Surrogate-model predictions

| Crystal | Functional | Remark | Ideal work of separation [J/m2] |
|---|---|---|---|
| Ag (110) [Fm-3m]/Ba₃In₂O₆ (001) [I4/mmm] junction | ML-estimated r2SCAN+rVV10 | this method failed a lab check: work of separation | 1.09 |
| PtCoO₂ (01-12) [R-3m]/CsCuO (110) [Cmcm] junction | ML-estimated r2SCAN+rVV10 | this method failed a lab check: work of separation | 0.63 |
| Im-3m W(110) on R-3m KTbS2(0001) | ML-estimated r2SCAN+rVV10 | this method failed a lab check: work of separation | 0.36 |
| Ir₃Ge₇ (100) [Im-3m]/NiB (010) [Cmcm] junction | ML-estimated r2SCAN+rVV10 | - | 2.48 |
| Ti₂O (01-11) [P-3m1]/AlN (10-10) [P6₃mc] junction | ML-estimated r2SCAN+rVV10 | this method failed a lab check: work of separation | 2.5 |
| C2/m TaAs2(20-1) on P21/c HfO2(10-1) | ML-estimated r2SCAN+rVV10 | this method failed a lab check: work of separation | 1.28 |
| Ni₃Sn₄ (001) [C2/m]/AgGaSe₂ (101) [I-42d] junction | ML-estimated r2SCAN+rVV10 | this method failed a lab check: work of separation | 1 |
| Cmce Ga(111) on F-43m ZnTe(110) | ML-estimated r2SCAN+rVV10 | this method failed a lab check: work of separation | 0.73 |
| ZnS (110) [F-43m]/AgInTe₂ (110) [I-42d] junction | ML-estimated r2SCAN+rVV10 | - | 0.25 |
| C (0001) [P6₃/mmc]/Na₂O (111) [Fm-3m] junction | ML-estimated r2SCAN+rVV10 | this method failed a lab check: work of separation | 0.33 |
| Zr (0001) [P6₃/mmc]/Al (100) [Fm-3m] junction | ML-estimated r2SCAN+rVV10 | - | 3.56 |
| CoAl (110) [Pm-3m]/PtSn (10-10) [P6₃/mmc] junction | ML-estimated r2SCAN+rVV10 | - | 2.5 |
| NbC (100) [Fm-3m]/CaSe (100) [Fm-3m] junction | ML-estimated r2SCAN+rVV10 | this method failed a lab check: work of separation | 0.56 |
| ScNiBi (100) [F-43m]/SnF₃ (100) [Fm-3m] junction | ML-estimated r2SCAN+rVV10 | - | 1 |
| Li (110) [Im-3m]/NbGe₂ (10-11) [P6₂22] junction | ML-estimated r2SCAN+rVV10 | - | 2.03 |
| V₃Ge (110) [Pm-3n]/Mo₃Ga (100) [Pm-3n] junction | ML-estimated r2SCAN+rVV10 | - | 5.4 |
| PbTe (110) [Fm-3m]/KAuO₂ (011) [Pmmm] junction | ML-estimated r2SCAN+rVV10 | - | 0.57 |
| HoHg (111) [Pm-3m]/K₂S (111) [Fm-3m] junction | ML-estimated r2SCAN+rVV10 | this method failed a lab check: work of separation | 1.01 |
| FeNi (001) [P4/mmm]/Hf₅Ge₃ (0001) [P6₃/mcm] junction | ML-estimated r2SCAN+rVV10 | - | 3.62 |
| P-43m Cu3NbSe4(110) on Pm-3m KTaO3(110) | ML-estimated r2SCAN+rVV10 | - | 0.91 |
| Fd-3m LaRu2(110) on P-43m Cu3TaSe4(100) | ML-estimated r2SCAN+rVV10 | this method failed a lab check: work of separation | 1.62 |
| Fm-3m AcH2(111) on C2/m TaTe2(20-1) | ML-estimated r2SCAN+rVV10 | - | 1.14 |
| Be(0001) on TiAl-ended Ti3AlC(111) (antiperovskite structure) | ML-estimated r2SCAN+rVV10 | this method has passed no lab check, and failed one on pairs that react | 3.79 |
| CuAlS₂ (110) [I-42d]/KPrO₂ (10-14) [R-3m] junction | ML-estimated r2SCAN+rVV10 | - | 0.8 |